Surrogate-model predictions

compound, method, remark, result
L12 NbIr₃(100) on a trigonal SrMg₂Sb₂(0001) substrate, estimated r²SCAN+rVV10, this method failed a lab check: work of separation, ideal work of separation (W_sep) 2.86 J/m2
hexagonal La(0001) on a L12 VIr₃(100) substrate, estimated r²SCAN+rVV10, -, ideal work of separation (W_sep) 4.12 J/m2
Pm-3m FeCo(110) on Fm-3m CaF2(110), estimated r²SCAN+rVV10, this method failed a lab check: work of separation, ideal work of separation (W_sep) 0.85 J/m2
P4/mmm CoPt(100) on P-3m1 Er2O2Se(0001), estimated r²SCAN+rVV10, this method failed a lab check: work of separation, ideal work of separation (W_sep) 1.86 J/m2
cubic RuAl(110) on a hexagonal InGaO₃(11-20) substrate, estimated r²SCAN+rVV10, this method failed a lab check: work of separation, ideal work of separation (W_sep) 1.98 J/m2
V(110) on B2O3(01−11) (trigonal boria structure), estimated r²SCAN+rVV10, this method failed a lab check: a work of adhesion's change between two substrates, separation work 1.44 J/m2
oP₁₀-CrB₄(100) on a hexagonal BeO(10-10) substrate, estimated r²SCAN+rVV10, this method failed a lab check: work of separation, ideal work of separation (W_sep) 1.71 J/m2
fcc Pt(111) on a fcc Ag(110) substrate, estimated r²SCAN+rVV10, -, ideal work of separation (W_sep) 2.79 J/m2
fcc Cu(110) on a cubic LaH₂(111) substrate, estimated r²SCAN+rVV10, -, ideal work of separation (W_sep) 2.2 J/m2
orthorhombic TiSi(001) on a hexagonal Hf₂S(10-10) substrate, estimated r²SCAN+rVV10, -, ideal work of separation (W_sep) 2.25 J/m2
Tl(0001) on corundum-type In₂O₃(11−20), estimated r²SCAN+rVV10, this method failed a lab check: a work of adhesion's change between two substrates, separation work 0.79 J/m2
orthorhombic PtGe₂(010) on a tetragonal Zr₃Te(100) substrate, estimated r²SCAN+rVV10, -, ideal work of separation (W_sep) 2.63 J/m2
tetragonal Sn(110) on a hexagonal Zr(0001) substrate, estimated r²SCAN+rVV10, -, ideal work of separation (W_sep) 2.83 J/m2
cubic TiIr₃(100) on a mullite-type Bi₂Al₄O₉(010) substrate, estimated r²SCAN+rVV10, this method failed a lab check: work of separation, ideal work of separation (W_sep) 1.29 J/m2
orthorhombic IrSi(011) on a hexagonal Ta₂GaC(0001) substrate, estimated r²SCAN+rVV10, -, ideal work of separation (W_sep) 4.52 J/m2
cubic SrHg(110) on a trigonal HfTe₂(0001) substrate, estimated r²SCAN+rVV10, -, ideal work of separation (W_sep) 0.95 J/m2
hexagonal CdSe(0001)A on an orthorhombic CsS(010) substrate, estimated r²SCAN+rVV10, -, ideal work of separation (W_sep) 0.38 J/m2
fcc Cu(110) on a chalcopyrite CuAlTe₂(103) substrate, estimated r²SCAN+rVV10, this method failed a lab check: work of separation, ideal work of separation (W_sep) 1.73 J/m2
4H SiC(10-10) on an antifluorite K₂S(111) substrate, estimated r²SCAN+rVV10, -, ideal work of separation (W_sep) 0.75 J/m2
tetragonal Cu₂CdSnS₄(001) on a cubic Si(110) substrate, estimated r²SCAN+rVV10, -, ideal work of separation (W_sep) 1.33 J/m2
P21/m ZrS3(001) on Pm-3m RbAu(110), estimated r²SCAN+rVV10, -, ideal work of separation (W_sep) 0.45 J/m2
orthorhombic YGe₃(001) on a rhombohedral RbTbS₂(0001) substrate, estimated r²SCAN+rVV10, this method failed a lab check: work of separation, ideal work of separation (W_sep) 0.28 J/m2
cubic NiAl(110) on an α-Pt₂Si(101) substrate, estimated r²SCAN+rVV10, -, ideal work of separation (W_sep) 2.81 J/m2
cubic ZrMo₂(111) on a hexagonal Re(0001) substrate, estimated r²SCAN+rVV10, -, ideal work of separation (W_sep) 5.78 J/m2